- Ga6Sr5O14 (No. 14), substitutional iron impurity at the gallium site (Fe_Ga): ML-DFT-HSE06 (remark: further charges may be stable) (0/-1) charge transition level above the VBM 3.88 eV
- Fm-3m Cu(111) covered by I-4 Ni3P(110), lattice match 3: ML-r²SCAN+rVV10 (remark: this method failed a lab check) ideal work of separation (W_sep) 2.90 J m-2
- In16ZnCu7Br32 (22-1) (No. 12): ML-DFT-r2SCAN E_surf 0.07 J m-2
- C12H10Br3As3O2 (P-1): ML-r²SCAN+rVV10 effective mass of holes 6.1 m0
- TaCuS3 (No. 11): ML-r²SCAN+U+rVV10 (remark: without LO-TO splitting) highest phonon wavenumber at q = 0 (without LO–TO splitting) 411 cm⁻¹
- Ti0.4W0.36Al0.19Ta0.05 metallic glass: ML-DFT-r2SCAN (remark: a learned potential made the glass; the modulus is about 15% above a fully relaxed glass's) Young's modulus 140 GPa
- Ru(10-10)/1L-GaSe: ML-r²SCAN+rVV10 unrelaxed work of adhesion 1.25 J m-2
- CoVAs (No. 62): ML-DFT-r2SCAN formation energy -0.45 eV per atom